Values estimated by a neural network for known or invented materials (not first-principles results)

rhombohedral KDyS2 (space group R-3m, rhombohedral), at 300 K; ML-r²SCAN+rVV10; heat-capacity-weighted phonon–phonon linewidth in per cent of frequency 1.4
orthorhombic ordered Sr0.5Ca0.5S (space group Pmmn, orthorhombic), at 300 K; ML-r²SCAN+rVV10; heat-capacity-weighted phonon–phonon linewidth in per cent of frequency 1.1
trigonal MgTiTeO6 (space group P312, trigonal), at 300 K; ML-r2SCAN; heat-capacity-weighted phonon–phonon linewidth in per cent of frequency 2.0
Ba2GeO4 (space group Fddd), at 300 K; ML-r²SCAN+rVV10; heat-capacity-weighted phonon–phonon linewidth in per cent of frequency 3.6
rhombohedral La3SnO6 (space group R-3, rhombohedral), at 300 K; ML-r2SCAN; heat-capacity-weighted phonon–phonon linewidth in per cent of frequency 3.4
orthorhombic AgScCeSe4 (space group Imma, orthorhombic), at 300 K; ML-r²SCAN+rVV10; heat-capacity-weighted phonon–phonon linewidth in per cent of frequency 2.5
cubic Ca3PH10C6Cl (space group Pm-3m, cubic), at 300 K; ML-r²SCAN+rVV10; heat-capacity-weighted phonon–phonon linewidth in per cent of frequency 6.3
trigonal RuPdTeO6 (space group P-31c, trigonal), at 300 K; ML-r²SCAN+U; heat-capacity-weighted phonon–phonon linewidth in per cent of frequency 1.0
MgSeO4 (space group Pnma), at 300 K; ML-r²SCAN+U; heat-capacity-weighted phonon–phonon linewidth in per cent of frequency 2.6
orthorhombic CePO4 (cerium orthophosphate) (space group Cmcm, orthorhombic), at 300 K; ML-r²SCAN+U; heat-capacity-weighted phonon–phonon linewidth in per cent of frequency 1.7
orthorhombic Cu2AsPS4 (space group Pmn21, orthorhombic), at 300 K; ML-r2SCAN; heat-capacity-weighted phonon–phonon linewidth in per cent of frequency 2.9
Cu2CdIn2S5 (space group Cm), at 300 K; ML-r²SCAN+rVV10; heat-capacity-weighted phonon–phonon linewidth in per cent of frequency 2.4
monoclinic BaGa4O7 (space group C2/c, monoclinic), at 300 K; ML-r2SCAN; heat-capacity-weighted phonon–phonon linewidth in per cent of frequency 1.8
monoclinic Sc2ZnSnO6 (space group P21/c, monoclinic), at 300 K; ML-r2SCAN; heat-capacity-weighted phonon–phonon linewidth in per cent of frequency 4.4
rhombohedral Pb6TeO6F6 (space group R-3, rhombohedral), at 300 K; ML-r2SCAN; heat-capacity-weighted phonon–phonon linewidth in per cent of frequency 5.8
tetragonal AgTcO4 (silver pertechnetate) (space group I41/a, tetragonal), at 300 K; ML-r2SCAN; heat-capacity-weighted phonon–phonon linewidth in per cent of frequency 6.7
orthorhombic Ni(IO3)2·2H2O (space group Pbca, orthorhombic), at 300 K; ML-r²SCAN+rVV10; heat-capacity-weighted phonon–phonon linewidth in per cent of frequency 3.5
monoclinic BaAlSiN3 (space group P21, monoclinic), at 300 K; ML-r2SCAN; heat-capacity-weighted phonon–phonon linewidth in per cent of frequency 0.9
BeAlSiO3N (space group Pca21), at 300 K; ML-r2SCAN; heat-capacity-weighted phonon–phonon linewidth in per cent of frequency 0.7
tetragonal Ag2HgGeS4 (space group I-42m, tetragonal), at 300 K; ML-r2SCAN; heat-capacity-weighted phonon–phonon linewidth in per cent of frequency 7.4
NiRh2O4 (space group Fd-3m), at 300 K; ML-r2SCAN; heat-capacity-weighted phonon–phonon linewidth in per cent of frequency 0.5
orthorhombic Bi12AuIn19O48 (space group Cmm2, orthorhombic), at 300 K; ML-r2SCAN; heat-capacity-weighted phonon–phonon linewidth in per cent of frequency 3.9
orthorhombic Na3Ca2MgV3O12 (space group Pnma, orthorhombic), at 300 K; ML-r2SCAN; heat-capacity-weighted phonon–phonon linewidth in per cent of frequency 4.7
monoclinic In2B2Te3S3 (space group C2/m, monoclinic), at 300 K; ML-r²SCAN+rVV10; heat-capacity-weighted phonon–phonon linewidth in per cent of frequency 2.0